# ML estimates for materials that may not exist

ML-DFT-r2SCAN run on Rb3VO4 (space group I-42m) finished: predicted hydrostatic deformation potential of the lowest direct gap (dE/d ln V) = -2.37 eV
ML-r2SCAN+rVV10 run on orthorhombic CH₃N₄AgO₂ (space group Fdd2) finished: predicted hydrostatic deformation potential of the lowest direct gap (dE/d ln V) = 2.58 eV
ML-r2SCAN+rVV10 run on HgZn2In4Se9 (space group P1) finished: predicted hydrostatic deformation potential of the lowest direct gap (dE/d ln V) = -0.86 eV
ML-DFT-r2SCAN run on monoclinic C₈H₄N₁₆O₂ (space group P2₁/c) finished: predicted hydrostatic deformation potential of the lowest direct gap (dE/d ln V) = 1.05 eV
ML-DFT-r2SCAN run on orthorhombic CoLi₂Se₂ (space group Ama2) finished: predicted hydrostatic deformation potential of the lowest direct gap (dE/d ln V) = 1.30 eV
ML-DFT-r2SCAN run on Na2TiMo3O8 (space group Imm2) finished: predicted hydrostatic deformation potential of the lowest direct gap (dE/d ln V) = 0.99 eV
ML-DFT-r2SCAN run on triclinic Cs₂P₄S₁₃Ti (space group P1̄) finished: predicted hydrostatic deformation potential of the lowest direct gap (dE/d ln V) = 0.39 eV
ML-DFT-r2SCAN run on cubic AsBCa₂O₆ (space group Fm3̄m) finished: predicted hydrostatic deformation potential of the lowest direct gap (dE/d ln V) = -10.67 eV
ML-r2SCAN+U run on orthorhombic CoMnO₄Pd (space group Imma) finished: predicted hydrostatic deformation potential of the lowest direct gap (dE/d ln V) = -0.03 eV
ML-r2SCAN+rVV10 run on NH4TcS4 (space group I41/a) finished: predicted hydrostatic deformation potential of the lowest direct gap (dE/d ln V) = 0.73 eV
ML-DFT-r2SCAN run on rhombohedral Br₂Sr₃Te₂ (space group R3̄m) finished: predicted hydrostatic deformation potential of the lowest direct gap (dE/d ln V) = 1.76 eV
ML-DFT-r2SCAN run on triclinic Be₃Cd₁₆MgS₁₅Se₅ (space group P1) finished: predicted hydrostatic deformation potential of the lowest direct gap (dE/d ln V) = -2.41 eV
ML-DFT-r2SCAN run on monoclinic Bi₆O₁₀Sr₂Te (space group P2₁) finished: predicted hydrostatic deformation potential of the lowest direct gap (dE/d ln V) = 1.35 eV
ML-DFT-r2SCAN run on rhombohedral CaO₆SnY₂ (space group R3) finished: predicted hydrostatic deformation potential of the lowest direct gap (dE/d ln V) = -6.22 eV
ML-DFT-r2SCAN run on rhombohedral Cr₃Mg₂S₈Y (space group R3̄m) finished: predicted hydrostatic deformation potential of the lowest direct gap (dE/d ln V) = -0.37 eV
ML-r2SCAN+rVV10 run on monoclinic BBaScSe₄ (space group P2₁/m) finished: predicted hydrostatic deformation potential of the lowest direct gap (dE/d ln V) = 0.48 eV